Task: estimate the ML-r2SCAN result for CuHf6O13 (space group P-1).
Answer: optical permittivity ε_opt 4.8

Q: What does ML-PBEsol give for Co21Ga2Sc6 (space group Fm-3m)?
A: The resistivity ρ at 300 K is 68 micro-ohm cm.

Q: What does ML-r2SCAN with HSE06 band edges give for Bi on Se's site in Sr4Bi2Se (space group Pbam) (in the growth that favours it most) (remark: further charges may be stable)?
A: The formation energy for E_F in the middle of the band gap is 0.3 eV.

Q: What does ML-r2SCAN give for SrFe3 (space group R-3m)?
A: The predicted electronic band gap is 0.0 eV.

Task: estimate the ML-r2SCAN result for a (0001)-oriented surface of CaGa2Ge2 (space group P-3m1).
Answer: surface energy 0.7 J m-2

Task: estimate the ML model of a learned potential result for melt-quenched amorphous Ge0.5Si0.15As0.06S0.29.
Answer: density ρ 3.7 g/cm³

Q: What does ML-r2SCAN+rVV10 with HSE06 band edges give for α-In2Se3 monolayer (octahedral In down) on a graphite electrode (remark: this method failed a lab check)?
A: The Schottky barrier height for electrons is -0.2 eV.

Task: estimate the ML model of the study of adsorption in HSE06+D4 (starting from r2SCAN+rVV10's structures) result for the (10-10) surface of Y2TiFe15 (space group P6/mmm).
Answer: HSE06+D4 adsorption energy of oxygen -2.7 eV

Q: What does ML-r2SCAN give for Zr5CRh5 (space group C2/m)?
A: The Drude plasma frequency is 3.0 eV.

Q: What does ML-PBEsol give for BaBeGe (space group Pnma)?
A: The resistivity ρ at 300 K is 122 micro-ohm cm.

Q: What does ML-r2SCAN give for Cd6Te5Se (space group P31m)?
A: The clamped-ion permittivity ε_∞ computed with the r2SCAN functional is 7.3.

Q: What does ML-r2SCAN give for a dilute Cu solute in Pt (space group Fm-3m)?
A: The solution enthalpy referenced to the pure solute element is -0.4 eV.

Q: What does ML-r2SCAN give for Ba2La3Gd3Sb8 (space group R-3)?
A: The shear modulus G is 25 GPa.

Q: What does ML-r2SCAN+rVV10 with HSE06 band edges give for 6H SiC(10-10) with a P6_3/mmc Na3P(10-11) overlayer?
A: The valence-band edge of Na3P above that of SiC is 0.5 eV.

Task: estimate the ML-r2SCAN result for an amorphous SiO2/HfO2 stack with an oxide layer whose cations are 75% tantalum and 25% strontium (remark: a learned potential made the glass; this method failed a lab check; the HfO2 is largely crystalline).
Answer: ΔVt -0.44 V

Task: estimate the ML-r2SCAN+rVV10 with HSE06 band edges result for a vacant Al site (Va_{Al}) in Al2CrS4 (space group I-4) (remark: further charges may be stable).
Answer: donor level (+/0) above E_v 0.5 eV

Q: What does ML-r2SCAN give for the (Ir_Y + Y_Ir) defect complex in Y6IrO12 (space group R-3) (charge: 0)?
A: The formation energy of a close antisite pair is 2.5 eV.

Task: estimate the ML-r2SCAN result for YMgZn (space group P4/nmm).
Answer: predicted electronic band gap 0.0 eV

Task: estimate the ML-r2SCAN result for Y2ThRu6 (space group R-3m).
Answer: shear modulus G 29 GPa

Task: estimate the ML-r2SCAN result for Ba3Ga11 (space group Immm).
Answer: predicted electronic band gap 0.0 eV

Q: What does ML-r2SCAN give for RbBaHgSb (space group P4/nmm)?
A: The shear modulus G is 11 GPa.

Q: What does ML-r2SCAN give for Sr2Si (space group Pnma)?
A: The shear modulus G is 19 GPa.

Q: What does ML-r2SCAN give for VMn2Si6 (space group C222)?
A: The ħω_p (r²SCAN) is 1.4 eV.

Q: What does ML-r2SCAN give for YGaS3 (space group Pnma)?
A: The shear modulus G is 28 GPa.

Q: What does ML-r2SCAN give for ordered Ni3Ga0.5In1.5 (space group P2_1/m)?
A: The ΔE_f is -0.1 eV atom⁻¹.

Task: estimate the ML-r2SCAN result for the (010) surface of Tb2Cu2In (space group Cmmm).
Answer: surface energy 1.2 J m-2

Q: What does ML-r2SCAN+rVV10 give for a (113)-oriented surface of ordered CdSe0.5S0.5 (space group P-4m2)?
A: The ionisation energy is 6.0 eV.

Task: estimate the ML-r2SCAN result for Cr2Se3 (space group P-31c) (remark: without LO-TO splitting).
Answer: highest optical phonon frequency at Γ 286 cm^-1

Q: What does ML-r2SCAN, quasi-harmonic to first order give for Cs2CoO3 (space group Cmcm)?
A: The mean linear thermal expansion coefficient at 300 K from r2SCAN is 23 ppm/°C.

Q: What does ML-r2SCAN give for amorphous SiO2/HfO2 with an oxide layer of 50% Pm and 50% Yb (remark: a learned potential made the glass; this method failed a lab check; the HfO2 is largely crystalline)?
A: The ΔVt is -0.41 V.

Q: What does ML-HSE06 give for Ag5Cl2F3 (space group C2/m)?
A: The predicted electronic band gap is 1.6 eV.

Task: estimate the ML-r2SCAN with HSE06's shift result for melt-quenched amorphous aluminum silicon zirconium oxynitride (Si/(Al+Si+Zr) = 0.14, Zr/(Al+Si+Zr) = 0.07, N/(N+O) = 0.35) (remark: a learned potential made the glass; this method failed a lab check).
Answer: predicted E_g (Tauc) 4.3 eV